These calculated values have been blurred a little, so none is exact.

In the case of P migration by the interstitial mechanism in Si2N2O (Cmc21, orthorhombic, charge -1), the migration barrier (along [0 0 1]) from approximate DFT-HSE06 is about 1.29 eV.
For the migration barrier (in all three dimensions) of Ti migration by the interstitial mechanism in CaF2 (Fm-3m, fluorite-type, charge +2, unpaired electrons: 2), approximate DFT-HSE06 yields about 2.81 eV.
The approximate DFT-r2SCAN functional places the migration barrier (within the (0 0 1) plane) for diffusion of interstitial vanadium in hexagonal SiC (P6₃mc, 4H, q=+2, unpaired electrons: 3) at about 2.90 eV.
For Pd migration by the interstitial mechanism in ZnSe (F-43m, zinc-blende, charge 0) (remark: The lowest form's or the saddle's largest moves, in the smaller cell and then in HSE06, add up to over 0.8 Å, so HSE06's value is less sure), the approximate DFT-r2SCAN migration barrier (in all three dimensions) is about 0.32 eV.
Here the migration barrier (in all three dimensions) for diffusion of interstitial Si in cubic Y₃Al₅O₁₂ (Ia3̄d, garnet, q=+2) (remark: 1 of the search's elastic bands or relaxations gave no result, which could hide a lower path; In r2SCAN a form with the displaced host atom further from the guest, or the host further rearranged, lies up to 0.4 eV below the lowest compact form) is given by approximate DFT-HSE06 as 1.45 eV.
Within approximate DFT-HSE06, the migration barrier (along [0 0 1]) for diffusion of interstitial Mo in tetragonal GeO₂ (P4₂/mnm, rutile, q=+2, unpaired electrons: 2) comes to about 1.64 eV.
Checked the approximate DFT-r2SCAN migration barrier (in all three dimensions) for diffusion of interstitial Mo in cubic In₂O₃ (Ia3̄, bixbyite, q=+6) (remark: r2SCAN's barrier changed by -0.56 eV from the smaller supercell to the larger, so it may not be converged in the cell's size; In r2SCAN another form that isn't compact lies up to 0.7 eV below the one that the barrier counts from; The lowest form's or the saddle's largest moves, in the smaller cell and then in HSE06, add up to over 0.8 Å, so HSE06's value is less sure) and got 2.2 eV.
We consider F migration by the interstitial mechanism in Ga2O3 (C2/m, β-phase, charge +1) (remark: The lowest form's or the saddle's largest moves, in the smaller cell and then in HSE06, add up to over 0.8 Å, so HSE06's value is less sure; At the highest saddle the closed shell isn't the lowest electronic state), for which the approximate DFT-r2SCAN migration barrier (along [0 1 0]) is 1.49 eV.
The migration barrier (along [0 0 1]) that approximate DFT-HSE06 assigns to diffusion of interstitial Ru in trigonal GeO₂ (P3₁21, α-quartz, q=+2, unpaired electrons: 2) (remark: If the spin changes on the way, to 4 unpaired electrons, the barrier in r2SCAN could be as low as 0.44 eV; If the spin changes on the way, to 4 unpaired electrons, the barrier in HSE06 could be as low as 0.42 eV) is 0.13 eV.
Applied to diffusion of interstitial Ni in trigonal La₂O₃ (P3̄m1, hexagonal, q=0), approximate DFT-r2SCAN gives the migration barrier (within the (0 0 1) plane) as about 0.4 eV.
At the approximate DFT-r2SCAN level, the migration barrier (in all three dimensions) for diffusion of the Se(Ge)-V(Ge) complex in Ge (q=-2) is 1.06 eV.
If approximate DFT-HSE06 is used for diffusion of interstitial vanadium in orthorhombic HfO₂ (Pca2₁, polar orthorhombic, q=+2, unpaired electrons: 3) (remark: r2SCAN's barrier changed by +0.32 eV from the smaller supercell to the larger, so it may not be converged in the cell's size), the resulting migration barrier (along [0 0 1]) is about 2.83 eV.
We report the approximate DFT-r2SCAN migration barrier (along [0 0 1]) for diffusion of interstitial Ca in orthorhombic HfO₂ (Pca2₁, polar orthorhombic, q=+2) (remark: r2SCAN's barrier changed by +0.47 eV from the smaller supercell to the larger, so it may not be converged in the cell's size) as about 2.42 eV.
Within approximate DFT-HSE06, the migration barrier (along [0 0 1]) for diffusion of interstitial vanadium in tetragonal GeO₂ (P4₂/mnm, rutile, q=+3, unpaired electrons: 2) comes to about 0.7 eV.
